Estimates, from a fitted model

Columns: ML-estimated highest phonon frequency ω_max [cm^-1]; ML-estimated energy of formation [eV/atom]; ML-estimated linear thermal expansion coefficient [10⁻⁶/K]
WK2Br6 (#12) 250 -1.3 32.3
Eu3O2I2 320 -2.7 19.0
FeCa2H6 1800 -0.57 15.8
FeNd2Cs6Br15 200 -1.9 29.5
Ba2RbH8O8 (#14) 3600 -1.6 23.8
Ce2Al15Co3 400 -0.44 12.6
SrPtSn0.03Si2.97 370 -0.63 12.5
LiP3 550 -0.35 11.3
KScS2O8 1200 -2.3 16.8
Li2NiW2Se8 360 -0.62 16.3
IrMnLa2O6 (#14) 630 -2.6 9.1
Cs2CdS2O6 (#166) 1000 -1.8 23.0
BeGa0.2Al1.7917Ir0.0067Fe0.0016O4 910 -3.3 7.1
GeAg2F6 630 -2.0 20.4
Mo16SmO44 990 -2.0 10.6
NiLu 180 -0.44 13.6